Approximate values from a learned model.

When the MgTe$_{0.1875}$Se$_{0.8125}$–Zn$_{0.4375}$Cd$_{0.5625}$Se$_{0.1875}$Te$_{0.8125}$ heterointerface, (001) orientation, at the in-plane lattice constant of InP is calculated with ML-HSE06 + spin-orbit coupling (remark: this method failed a lab check), the valence band offset E$_{v}$(MgSe$_{0.8125}$Te$_{0.1875}$) − E$_{v}$(Zn$_{0.4375}$Cd$_{0.5625}$Se$_{0.1875}$Te$_{0.8125}$) is -1.31 eV.

We ran an ML model of a dielectric-dependent hybrid + spin-orbit coupling on the Pb$_{0.5}$Ba$_{0.5}$TiO$_{3}$–CaZrO$_{3}$ heterointerface, (001) orientation, at the in-plane lattice constant of SrSnO$_{3}$ (remark: this method failed a lab check) and found that its valence band offset E$_{v}$(Ba$_{0.5}$Pb$_{0.5}$TiO$_{3}$) − E$_{v}$(CaZrO$_{3}$) is 1.27 eV.

When N on Te's site in Cd7ZnTe8 [F-43m] is calculated with ML-HSE (remark: further charges may be stable), the (0/−1) CTL above the VBM is 0.07 eV.

When a film of Ti$_{3}$B$_{4}$(001) on CaGa$_{2}$As$_{2}$(10$\bar{1}$4) is calculated with ML-r²SCAN+rVV10 (remark: this method failed a lab check), the interface separation energy is 1.89 J/m².

When the Hg$_{0.5625}$Zn$_{0.3125}$Mg$_{0.125}$Se–InP$_{0.9375}$As$_{0.0625}$ heterointerface, (110) orientation, at the in-plane lattice constant of Ge is calculated with ML-HSE06 + spin-orbit coupling (remark: this method failed a lab check), the valence band offset E$_{v}$(Hg$_{0.5625}$Zn$_{0.3125}$Mg$_{0.125}$Se) − E$_{v}$(InAs$_{0.0625}$P$_{0.9375}$) is -0.08 eV.

When TaCoZn$_{3}$N$_{4}$ [P$\bar{1}$, No. 2] is calculated with ML-r²SCAN, the hole effective mass is 1.40 mₑ.

When Si$_{0.47}$Y$_{0.3}$Al$_{0.23}$O$_{x}$N$_{y}$ glass (N/(N+O) = 0.4) is calculated with ML-r²SCAN (remark: a learned potential made the glass), the formation energy is -2.45 eV per atom.

We ran ML-r²SCAN with HSE06 band edges on TiAl/AlN(0001) (remark: this method failed a lab check) and found that its n-type SBH is 2.97 eV.

We ran ML-HSE on Ni on Cd's site in Cd2ZnSe2S [Cmc21] (remark: further charges may be stable) and found that its (0/−1) CTL above the VBM is 1.79 eV.

When MoP$_{2}$ [P2/m, No. 10] is calculated with ML-r²SCAN, the estimated band-gap energy is 0.00 eV.

When amorphous Ti0.6Nb0.4O2.2 on 4H-SiC is calculated with ML-r²SCAN with hybrid band edges (remark: a learned potential made the glass; this method failed a lab check), the conduction band offset E$_{c}$(Ti$_{0.6}$Nb$_{0.4}$O$_{2.2}$) − E$_{c}$(4H-SiC) is -0.29 eV.

When Pt and Fe on each other's sites in FePt3 [Pm-3m] (charge: 0) is calculated with ML-r²SCAN, the formation energy of a close antisite pair is 0.81 eV.

When Zn$_{5}$Ba$_{3}$ [P6$_{3}$/mmc, No. 194] is calculated with ML-r²SCAN, the bulk modulus B$_{0}$ is 27.4 GPa.

We ran ML-r²SCAN with HSE06 band edges on H vacancy in K2Cd(H2P2O7)2·2H2O [P-1] (remark: further charges may be stable) and found that its (0/−1) CTL above the VBM is 2.07 eV.

When a-HfSiO$_{4}$ with a crystalline Ta$_{3}$YN$_{4}$ overlayer is calculated with ML-r²SCAN (remark: a learned potential made the glass; this method failed a lab check), the effective workfunction Φ$_{eff}$ is 4.10 eV.

We ran ML-r²SCAN+rVV10 on Hf$_{0.65}$Zr$_{0.26}$La$_{0.09}$O$_{x}$N$_{y}$ glass (N/(N+O) = 0.07) (remark: a learned potential made the glass) and found that its formation energy is -3.58 eV per atom.

We ran ML-r²SCAN on CeSrNa$_{2}$F$_{8}$ [I$\bar{4}$m2, No. 119] and found that its electron effective mass m* is 46 mₑ.

When a dilute S solute in β-W is calculated with ML-r²SCAN, the solution energy E$_{sol}$ (elemental solute reference) is 2.31 eV.

We ran ML-r²SCAN+rVV10 on K2PbNpTe4 [P2/m] and found that its heat of formation is -1.06 eV per atom.

We ran ML-r²SCAN on Sr$_{2}$Hf$_{3}$Ge$_{2}$W$_{2}$N$_{12}$ [P6$_{3}$, No. 173] and found that its bulk modulus B$_{0}$ is 104 GPa.

We ran ML-r²SCAN+rVV10 on SiO$_{2}$-Ga$_{2}$O$_{3}$ glass (31.6 mol% Ga$_{2}$O$_{3}$, balance SiO$_{2}$) (remark: a learned potential made the glass) and found that its density is 3.30 g/cm3.

We ran ML-DD-RSH-CAM on Br on the O site in InScAg$_{2}$O$_{4}$ [P$\bar{3}$m1, No. 164] (remark: further charges may be stable) and found that its (0/−1) CTL above the VBM is 3.23 eV.

When Ta$_{2}$MgS$_{6}$ [P$\bar{3}$1m, No. 162] is calculated with ML-r²SCAN, the high-frequency dielectric constant ε$_{∞}$ (r2SCAN) is 9.6.

When a film of Nb$_{3}$Te(111) on tetragonal HfO$_{2}$(101) is calculated with ML-r²SCAN+rVV10 (remark: this method failed a lab check), the interface separation energy is 2.04 J/m².

We ran ML-r²SCAN+rVV10 on VSe$_{2}$/single-layer SnSe and found that its unrelaxed W$_{sep}$ is 0.40 J/m².

When a-Al$_{2}$O$_{3}$ with a crystalline Mo$_{3}$VC$_{4}$ overlayer, with 7 O/nm² at the interface is calculated with ML-r²SCAN (remark: a learned potential made the glass; this method failed a lab check), the effective workfunction Φ$_{eff}$ is 4.93 eV.

When Mn$_{3}$MgSr$_{3}$PoSb$_{4}$ [R3m, No. 160] is calculated with ML-r²SCAN, quasi-harmonic to first order, the direction-averaged linear expansion coefficient α$_{L}$(300 K) computed with the r2SCAN functional is 13.3 ×10⁻⁶ K⁻¹.

We ran ML-r²SCAN on Au$_{22}$NiCuBa$_{2}$ [C2/m, No. 12] and found that its heat of formation is -0.20 eV per atom.

We ran ML-r²SCAN+rVV10 on Cd$_{6}$Zn$_{3}$Mg$_{8}$Se$_{3}$S$_{14}$ [I$\bar{4}$, No. 82] (T/K = 300) and found that its monoisotopic lattice thermal conductivity is 6.1 W m-1 K-1.

When a Ca-site vacancy in Ti$_{5}$CaO$_{11}$ [P2$_{1}$/c, No. 14] (at the defect's most favorable μ limit) is calculated with ML-r²SCAN with HSE06 band edges (remark: further charges may be stable), the E$_{form}$ (E$_{F}$ at midgap) is 1.69 eV.

When a dilute Ru solute in Co [Fm-3m] is calculated with ML-r²SCAN, the solution energy E$_{sol}$ (elemental solute reference) is 0.75 eV.

We ran ML-r²SCAN on Rh on the Tl site in NdTlP$_{4}$O$_{12}$ [P2$_{1}$/c, No. 14] (remark: further charges may be stable; 4f levels left out) and found that its (0/−1) CTL above the VBM is 4.23 eV.